This document contains no calculations or measurements, only machine-learned estimates of what each named method would give. Some random noise has been added.

We consider Er on Si(110) with an interstitial hafnium atom at the interface (remark: an idealized interface), for which the surrogate r²SCAN segregation energy (energy change on moving the dopant from inside the semiconductor to its most stable interface site) is about -2.14 eV.
In surrogate r²SCAN, the segregation energy (negative when the best interface site is more stable than a site inside the semiconductor) associated with nitrogen occupying one Si site at the plane of contact between Rh₂Sb and Si(100) (remark: an idealized interface) is -1.92 eV.
Property: complex binding energy (sum of the two neutral formation energies minus that of the neutral pair); system: the copper-on-W substitution with a vacancy left by a missing Se atom as its nearest neighbour in 1L-WSe₂; surrogate HSE06 value: about 1.4 eV.
Here the binding energy (positive if they attract) (between neutral defects) for the H_{i}-W_{i} associate in diamond-cubic germanium is given by surrogate HSE06 as 1.5 eV.
Turning to CuSe₂ on Ge(111) with the Ni_i defect at the interface (remark: an idealized interface), the surrogate r²SCAN interface segregation energy amounts to -0.6 eV.
The surrogate HSE06 value of the complex binding energy (neutral defects, > 0 is attractive) for a defect pair of Zn at an interstitial site and a C interstitial in 3C-SiC is about 1.3 eV.
Here the work of separation after relaxation for an overlayer of Au(001) on NaCl(110) with 9.1 hydrogen atoms per square nanometre at the buried interface (remark: not checked against measurements) is given by surrogate r²SCAN as 0.1 J/m2.
What does surrogate r²SCAN give for the segregation energy per dopant atom of boron substituting for Si sitting between the Cu film and the SiGe(110) surface (remark: an idealized interface)? about -0.27 eV.
In this work, the work of adhesion (energy per area to part the interface into relaxed surfaces, leaving the impurity where the energy is lower) for Al(111) on B-terminated HfB₂(0001) with 1.2e15 oxygen atoms per square centimetre between them (remark: this method has passed no lab check, and failed one on pairs that react) at the surrogate r²SCAN+rVV10 level is 1.7 J/m2.
The entry for C on Si's site next to La on Si's site in zinc-blende SiGe (F-43m, an ordered alloy) records the surrogate HSE06 pairing energy (positive means attraction) for neutral defects as about 1.0 eV.
Within surrogate r²SCAN+rVV10, the interfacial work of separation for the Rh(111)/YF₃(010) interface with 3.6 carbon atoms per square nanometre (remark: this method failed a lab check: a work of adhesion's change between two substrates) comes to 0.3 J/m2.
As for the hydrogen–niobium complex (H_Ge–Nb_Ge) in α-germanium, the binding energy (neutral defects, positive = bound) with surrogate HSE06 comes out at 2.46 eV.
The surrogate r²SCAN prediction for the relaxed work of adhesion of an interface holding 2.3e14 nitrogen atoms per square centimetre between W(110) and Ta-terminated tungsten carbide-type TaN(10-12) (remark: not checked against measurements) is about 4.4 J/m2.
Using surrogate HSE06, we find that the association energy (neutral defects, isolated defects minus complex) for Sb on Ge's site next to Sb on Si's site in zinc-blende SiGe (F-43m, an ordered alloy) is 0.34 eV.
Note that the surrogate HSE06 pair binding energy for neutral defects (> 0 is attractive) for oxygen at the arsenic position next to tellurium at the arsenic position (O_As–Te_As) in gallium arsenide (GaAs) is about 0.8 eV.
For a system consisting of an interface holding 8.3 carbon atoms per square nanometre between Ir(001) and Pd₂Si(0001) (remark: not checked against measurements), the surrogate r²SCAN relaxed work of adhesion is 1.88 J/m2.
This section concerns an interface holding a sheet density of 1.1e15 fluorine atoms per cm² between TiAl(101) and BeAl₂O₄(101) (remark: not checked against measurements), whose work of separation (relaxed separated slabs minus the joined interface, per unit area, with the impurity on its preferred side) in surrogate r²SCAN is 0.5 J/m2.
